formula	space group	case	functional	remark	result
glassy Si<sub>0.69</sub>As<sub>0.2</sub>S<sub>0.11</sub>	-	-	ML-r2SCAN+D3	a learned potential made the glass	formation energy -0.29 eV/atom
Mg8B5N10I	Imma	Be on B's site, in the growth that favours it most	ML-r2SCAN with HSE06 band edges	further charges may be stable	formation energy with Fermi level in mid gap 2.21 eV
CuMg<sub>3</sub>Ca<sub>2</sub>	P6<sub>3</sub>/mmc	-	ML-r2SCAN meta-GGA	-	plasma frequency 4.28 eV
Pt<sub>12</sub>In<sub>12</sub>YSr	Pbam	(121) facet	ML-r2SCAN meta-GGA	-	surface energy 1.03 J/m2
Au<sub>3</sub>AgCo<sub>3</sub>MgBa<sub>2</sub>	P-4m2	-	ML-r2SCAN meta-GGA	-	estimated band gap 0.00 eV
CaSn<sub>2</sub>F<sub>6</sub>	P4<sub>2</sub>/mnm	-	ML-r2SCAN+U	-	mean electron effective mass 0.89 m_e
Ga<sub>2</sub>AsSb (001) contacted by HfGe	-	-	ML-r2SCAN with HSE06 band edges	this method failed a lab check	electron barrier 0.08 eV
Pb<sub>3</sub>Ge<sub>2</sub>Se<sub>6</sub>	R-3c	Ni<sub>i</sub> defect	an ML model of the study of a defect (r2SCAN, against HSE06's band edges)	further charges may be stable	defect's formation energy in mid-gap, under the growth that favours it 0.90 eV
C3CrReTa2	Cmm2	-	ML-r2SCAN meta-GGA	-	bulk modulus 292 GPa
glassy Si<sub>0.45</sub>Ta<sub>0.34</sub>Ti<sub>0.21</sub>O<sub>2.17</sub>	-	-	ML-r2SCAN+rVV10	a learned potential made the glass	density 4.41 g/cm³
glassy Sn<sub>0.82</sub>Ga<sub>0.12</sub>In<sub>0.06</sub>O<sub>x</sub>	-	-	ML-r2SCAN+rVV10	a learned potential made the glass	Young's modulus 129 GPa
Si (110) contacted by Pt<sub>3</sub>Sn, with segregated Cl	-	-	ML-r2SCAN with HSE06 band edges	this method failed a lab check	electron barrier 0.55 eV
In<sub>6</sub>Sr<sub>2</sub>RaO<sub>12</sub>	P-6	-	ML-DD-r2SCANH with spin-orbit coupling	-	estimated band gap 4.33 eV
Cu<sub>2</sub>Tm<sub>2</sub>Ca<sub>9</sub>O<sub>13</sub>	C2/m	(001) facet	ML-r2SCAN meta-GGA	4f levels left out	ionization energy 4.20 eV
In<sub>0.375</sub>Ga<sub>0.625</sub>As<sub>0.5625</sub>Sb<sub>0.4375</sub>/Al<sub>0.25</sub>Ga<sub>0.75</sub>Sb heterostructure, (110) orientation, at the in-plane lattice constant of InAs	-	-	ML-HSE06 + spin-orbit coupling	this method failed a lab check	electron barrier from the first layer into the second 0.86 eV
InZn<sub>2</sub>CuO<sub>4</sub>	I-42m	-	ML-r2SCAN meta-GGA	-	shear modulus 28.6 GPa